Approximate values: calculated results with some random noise added.

If you need the binding energy of the complex (positive means attraction) for neutral defects for C on As's site next to Se on As's site in zinc-blende GaAs (F-43m), approximate HSE06 gives about 0.9 eV.
For the Ec − ε(+2/0) of S_N–S_N in c-BN, approximate HSE06 yields 0.42 eV.
Approximate r2SCAN | the a-SiO₂/AlHf interface (remark: a learned potential made the glass) | unrelaxed interfacial separation energy per unit area | about 1.32 J m-2
Question: For substitutional Ga on the Al or In site at the In₀.₅Al₀.₅As/InP(001) heterointerface (incorporated dose: 0.72x10^14 at/cm2), what is the band offset shift (In₀.₅Al₀.₅As − InP) in approximate r2SCAN? Answer: 0.0 eV.
[approximate r2SCAN+rVV10 with HSE06 band edges] The ΔEc (SnSe relative to MoSeS) for monolayer tin selenide stacked on monolayer molybdenum sulfide selenide is 1.4 eV.
In the approximate r2SCAN description of Ge on In's site next to N on O's site in bixbyite In2O3 (Ia-3), the lowest obtained energy ΔE_min at 4.01 Å defect spacing and charge 0, measured from the closest-pair configuration is 0.16 eV.
For titanium aluminide (101)/sodium chloride (001) (rock salt type), the approximate r2SCAN+rVV10 with HSE06 band edges Schottky barrier to the conduction band is about 2.08 eV.
According to approximate HSE06, the E_mig along [0 1 0] for S migration by the interstitial mechanism in YF3 (Pnma, orthorhombic, charge +2) equals about 0.7 eV.
Within the approximate r2SCAN approximation, the solute segregation energy ΔE_seg referenced to a bulk-like site in Ge for C substituting for Ge at the interface between GaAs and the Ge(110) substrate (incorporated dose: 1.46x10^14 at/cm2) takes the value -0.2 eV.
The entry for the Mo Σ3(112) CSL boundary with O solute in interstitial void no. 2 (3-fold simulation cell) records the approximate r2SCAN (VASP, on a learned potential's structure, cutoff ev: 450, grain ang: 14, mesh ang: 32, relaxed ang: 9, semicore: True) segregation energy per defect as -1.32 eV.
Result for Au migration by the interstitial mechanism in HfO2 (P21/c, monoclinic, charge -1) (remark: The r2SCAN search in 96 sites also met a path whose top is at only about 1.6 eV), approximate HSE06 level, (1 0 0) in-plane migration barrier: about 2.48 eV.
The entry for substitutional Mn on the Al or Ga site at the Al₀.₂₅Ga₀.₇₅N/GaN(0001) heterointerface (incorporated dose: 2.85x10^14 at/cm2) records the approximate r2SCAN relative energy (substituting for Ga in atomic layer 3 of GaN, vs. main interface site) as 0.02 eV.
We consider gallium diffusing interstitially in bixbyite Sc₂O₃ (+3 charge state), for which the approximate HSE06 migration barrier in all three dimensions is about 1.8 eV.
